Machine-learning estimates, not calculations

Ca(111)/Ca-terminated CaZrO<sub>3</sub>(010) / ML-r²SCAN+rVV10 (remark: this method failed a lab check: a work of adhesion's change between two substrates) / work of separation (WoS): 0.97 J m-2
Cmc21 Ag2GeS3(110) on Pnma SnS(100) / ML-r²SCAN+rVV10 / work of interfacial separation: 0.31 J m-2
K<sub>3</sub>OI(110) (Pm-3m)/Ho<sub>2</sub>O<sub>3</sub>(110) (Ia-3) interface / ML-r²SCAN+rVV10 / work of interfacial separation: 0.51 J m-2
Co(100) (Fm-3m)/SrGa<sub>4</sub>O<sub>7</sub>(110) (C2/c) interface / ML-r²SCAN+rVV10 (remark: this method failed a lab check: work of separation) / work of interfacial separation: 1.34 J m-2